Machine-learning estimates, not calculations

beta-Si3N4 (P63/m), Al on Si's site next to Al on Si's site
functional: estimated HSE06
binding energy E$_b$ ((Al$_\text{Si}$–Al$_\text{Si}$) (q = +1) from Al$_\text{Si}$ (q = 0) + Al$_\text{Si}$ (q = 0) + h⁺, > 0 is attractive): 0.33 eV

wurtzite aluminum nitride, substitutional Mo on the Al site complexed with interstitial N
functional: estimated HSE06
binding energy E$_b$ ((Mo$_\text{Al}$–N$_\text{i}$) (q = +1) from Mo$_\text{Al}$ (q = +1) + N$_\text{i}$ (q = 0), > 0 is attractive): 1.92 eV

IGZO (InGaZnO$_4$) (P2/m), substitutional Mn on the Ga site complexed with substitutional P on the Ga site, an ordered alloy
functional: surrogate HSE06
binding energy E$_b$ ((Mn$_\text{Ga}$–P$_\text{Ga}$) (q = 0) from Mn$_\text{Ga}$ (q = 0) + P$_\text{Ga}$ (q = 0), > 0 is attractive): 0.21 eV

wurtzite GaN (P63mc), La on Ga's site next to Mg on Ga's site
functional: ML-HSE06
binding energy E$_b$ ((La$_\text{Ga}$–Mg$_\text{Ga}$) (q = -1) from La$_\text{Ga}$ (q = 0) + Mg$_\text{Ga}$ (q = -1), > 0 is attractive): 0.04 eV